Approximate values: calculated results with some random noise added.

Within the approximate r2SCAN with HSE06 band edges approximation, the p-type Schottky barrier for NbCrN/c-BN(001) (remark: this method failed its lab check) takes the value about 1.73 eV.
The approximate r2SCAN (VASP, relaxed) result for the change in electron barrier height (ΔΦ_B,n) of the boron dopant replacing silicon at site 1 of atomic plane 3 (coordinated by 4 Si) at the interface between silicon and amorphous Ti₀.₅₀Si₀.₅₀, sample 9 is 0.33 eV.
In the case of the Si(Hf)–Zr(Hf) center in o-hafnium(IV) oxide (#29), the ε(−/2−) − E_v from approximate PBE0 is 5.77 eV.
In this work, the work of separation per unit area for orthorhombic silver thiophosphate (010) on an orthorhombic Cd₂GeAs₄(100) substrate at the approximate r2SCAN+rVV10 level is about 0.55 J/m2.
Note on the Hᵢ–Oᵢ center in monoclinic zirconium(IV) oxide: metastable E_c − ε(+/0) with approximate HSE06 is about 2.40 eV.
The short answer is that the approximate r²SCAN activation barrier for 3D migration (upper bound) for Mo interstitial migration in wurtzite beryllium monoxide (q = +2, unpaired electrons: 2) is 1.83 eV.
